Estimates, from a fitted model

compound | ML-estimated melting point [kelvins]
Fe3Te 1240
C$_{18}$H$_{10}$F$_3$NdO$_6$S$_4$ 604
RhSi$_4$ 1327
HoIn2 [I4/mmm] 1465
MoBr2 772
ordered GdTe$_{2.5}$Se$_{6.5}$ 859
EuSe$_3$S 954
Fe$_{0.8184}$Os$_{0.2046}$Sb 1330
Hg$_2$Pb 411
TlCaF$_3$ 1107
NaLuTe2 1578
SrOs 1519
YMg$_2$Be$_{13}$Ni 1614
FeBi$_2$O$_4$ [Fd$\bar{3}$m] 1204
Cu1.95Zn1.1Sn0.96Se3.25S0.75 1112
I2O7 465
Cs$_2$Hg$_3$Ge$_2$S$_8$ [P$\bar{1}$] 912
Ni$_{15}$P$_9$S$_2$F$_{15}$ 1151
CsAlSe$_2$ [I4/mcm] 1149
NdTaS$_4$ 1637
K0.61Rb0.39Cl 942
SrZrTl3Sn2 1030
Br$_9$Cs$_3$Hg$_4$I$_2$ 604
SmGe₁₂Ru₄ 1451